Output of a DFT surrogate (not calculations)

With ML-r²SCAN, we obtain for Sr<sub>6</sub>AmO<sub>8</sub> [Fm-3m, cubic] a static dielectric constant κ of 13.6.
Calculations on Ag<sub>3</sub>SnP<sub>7</sub> [P2<sub>1</sub>/m, monoclinic] with ML-r²SCAN yield a static dielectric constant κ of 15.4.
With ML-r²SCAN, we obtain for KLiCdO<sub>2</sub> [C2/m, monoclinic] a static dielectric constant κ of 9.6.
With ML-r²SCAN and r²SCAN+rVV10, we obtain for Mg<sub>3</sub>VTe<sub>4</sub> [P-43m, cubic] a static dielectric constant κ of 7.3.
With ML-r²SCANh, we obtain for Ba<sub>2</sub>GaO<sub>3</sub> [P2<sub>1</sub>, monoclinic] a static dielectric constant κ of 18.4.
Calculations on Sr2CaIn2P4 [C2/m] with ML-r²SCAN and r²SCAN+rVV10 yield a static dielectric constant κ of 19.3.
Calculations on BiCu<sub>2</sub>SbS<sub>4</sub> [P2<sub>1</sub>/m, monoclinic] with ML-r²SCAN and r²SCAN+rVV10 yield a static dielectric constant κ of 38.9.
Calculations on RbTlEr<sub>4</sub>Nb<sub>2</sub>W<sub>4</sub>O<sub>24</sub> [P2, monoclinic] with ML-PBE0 yield a static dielectric constant κ of 16.5.
Calculations on Rb<sub>6</sub>Er<sub>8</sub>O<sub>12</sub>(O<sub>2</sub>)<sub>3</sub> [P-1, triclinic] with ML-r²SCAN yield a static dielectric constant κ of 10.8.
Calculations on KLaSe<sub>2</sub> [R-3m, rhombohedral] with ML-r²SCAN yield a static dielectric constant κ of 11.9.
With ML-r²SCAN, we obtain for Cu<sub>2</sub>PbGeSe<sub>4</sub> [Pmn2<sub>1</sub>, orthorhombic] a static dielectric constant κ of 20.1.
With ML-r²SCAN, we obtain for AlF3 [Pm-3m] a static dielectric constant κ of 4.76.
Calculations on ScSb<sub>3</sub>S<sub>6</sub> [Pnma, orthorhombic] with ML-r²SCAN and r²SCAN+rVV10 yield a static dielectric constant κ of 36.0.
Calculations on Na<sub>4</sub>CdBr<sub>6</sub> [R-3c, rhombohedral] with ML-r²SCAN and r²SCAN+rVV10 yield a static dielectric constant κ of 7.8.
Calculations on Bi3SbS6 [P21/m] with ML-r²SCAN and r²SCAN+rVV10 yield a static dielectric constant κ of 69.
Calculations on InCaRaClO3 [C2, #5] with ML-r²SCAN yield a static dielectric constant κ of 14.5.
Calculations on NaNiAsO<sub>4</sub> [Pnma, orthorhombic] with ML-r²SCAN yield a static dielectric constant κ of 7.2.
With ML-r²SCAN, we obtain for SrThSi<sub>3</sub>O<sub>9</sub> [P-6c2, hexagonal] a static dielectric constant κ of 8.4.
With ML-r²SCAN, we obtain for Zr<sub>3</sub>Rh<sub>3</sub>Sb<sub>4</sub> [I-43d, cubic] a static dielectric constant κ of 50.4.
With ML-r²SCAN+U, we obtain for Zn<sub>2</sub>TeO<sub>4</sub> [C2/c, monoclinic] a static dielectric constant κ of 15.3.
Calculations on CeEr2Al3N7 [P63] with ML-r²SCAN yield a static dielectric constant κ of 21.5.
Calculations on LiLaTe<sub>2</sub> [Pnma, orthorhombic] with ML-r²SCAN yield a static dielectric constant κ of 16.2.
With ML-r²SCAN+U, with HSE06's ε∞, we obtain for Ca2Cu2SiPb3O12 [I4/mcm] a static dielectric constant κ of 18.1.
With ML-r²SCAN+U and HSE06, we obtain for Ca<sub>3</sub>Ta<sub>2</sub>VO<sub>9</sub> [P-3m1, trigonal] a static dielectric constant κ of 31.6.